Estimated by a model fitted to DFT

Within ML-HSE06, a Be_i-Mn_i pair in hafnon (hafnium(IV) silicate) is found to have a binding energy Eb (energy released on pairing) for (Be_i–Mn_i)^{+4} from Be_i^{+2} + Mn_i^{+2} of -1.2 eV.
P on Sb's site next to interstitial vanadium (V, which isn't a vacancy) in zinc-blende GaSb in F-43m was studied in surrogate HSE06, where its binding energy Eb (energy released on pairing) for (P_Sb–vanadium_i)^{0} from P_Sb^{0} + vanadium_i^{0} equals 0.29 eV.
Within ML-HSE06, a Sc_Si-Sr_Si pair in zircon (ZrSiO4) is found to have a binding energy Eb (energy released on pairing) for neutral defects of 0.97 eV.
Within ML-estimated HSE06, an Ag_Si-Se_Si pair in elemental silicon (Si) is found to have a binding energy Eb (energy released on pairing) for (Ag_Si–Se_Si)^{-1} from Ag_Si^{-1} + Se_Si^{0} of 2.07 eV.
A F_O-O_i pair in baddeleyite (zirconium(IV) oxide) was studied in ML-estimated HSE06, where its binding energy Eb (energy released on pairing) for Fermi level in the middle of the gap equals 1.12 eV.
Within ML-HSE06, a Fe_Hf-Sc_Hf pair in monoclinic hafnium(IV) oxide is found to have a binding energy Eb (energy released on pairing) for (Fe_Hf–Sc_Hf)^{0} from Fe_Hf^{+1} + Sc_Hf^{-1} of 0.35 eV.
Si on Ga's site next to Si on Ga's site in β-Ga2O3 in C2/m was studied in ML-HSE06, where its binding energy Eb (energy released on pairing) for Fermi level at the host's own trapped hole's level equals -0.3 eV.
An As_O-Cu_La pair in rhombohedral perovskite lanthanum aluminium oxide was studied in ML-predicted HSE06, where its binding energy Eb (energy released on pairing) for Fermi level in the middle of the gap equals 1.17 eV.
An As_O-P_O pair in c-diindium trioxide was studied in ML-predicted HSE06, where its binding energy Eb (energy released on pairing) for (As_O–P_O)^{+4} from As_O^{+1} + P_O^{+3} equals 1.91 eV.
An As_N-C_N pair in hexagonal boron nitride was studied in ML-predicted HSE06, where its binding energy Eb (energy released on pairing) for Fermi level at the valence band maximum equals 1.17 eV.
Sn on W's site next to a vacancy of W in 2H-WSe2 in P63/mmc was studied in estimated HSE06, where its binding energy Eb (energy released on pairing) for (Sn_W–V_W)^{-3} from Sn_W^{-2} + V_W^{-1} equals 0.14 eV.
Within ML-estimated HSE06, a K_Hf-Mg_Hf pair in ordered Hf0.5Zr0.5O2 in Pc (an ordered alloy) is found to have a binding energy Eb (energy released on pairing) for neutral defects of 1.71 eV.
An Al_Y-Cl_i pair in cubic yttrium sesquioxide in Ia-3 was studied in ML-HSE06, where its binding energy Eb (energy released on pairing) for (Al_Y–Cl_i)^{+1} from Al_Y^{0} + Cl_i^{+1} equals 0.94 eV.
A Cd_Ga-H_i pair in CuAu-I ordered In0.5Ga0.5As in P-4m2 (an ordered alloy) was studied in ML-HSE06, where its binding energy Eb (energy released on pairing) for (Cd_Ga–H_i)^{0} from Cd_Ga^{-1} + H_i^{+1} equals 0.61 eV.
A Fe_i-O_i pair in β-trisilicon tetranitride was studied in ML-HSE06, where its binding energy Eb (energy released on pairing) for Fermi level at the conduction band minimum equals -0.18 eV.
Within surrogate HSE06, interstitial N complexed with interstitial vanadium in cubic scandium sesquioxide is found to have a binding energy Eb (energy released on pairing) for (N_i–vanadium_i)^{0} from N_i^{-1} + vanadium_i^{+1} of 1.77 eV.